Properties predicted by machine learning for known or invented materials.

formula & symmetry & theory & result \\
\hline
CsFr$_2$SnO$_2$ & Pnma, orthorhombic & ML-r2SCAN meta-GGA & integrated intensity of the strongest infrared absorption band 736 km/mol \\
LiSr$_3$I$_8$ & R-3m, rhombohedral & ML-r2SCAN+U+rVV10 & maximum ρλ over the transport axes 188 ×10⁻¹⁶ Ω m² \\
Y$_6$BiIn$_2$Se$_3$ & C2/m, monoclinic & ML-r2SCAN+rVV10 & Im(ε) at 633 nm 11.5 \\
Y2Zn2In4Pd9Au13 & P4/mmm & ML-r2SCAN meta-GGA & estimated band gap including spin-orbit coupling 0.00 eV \\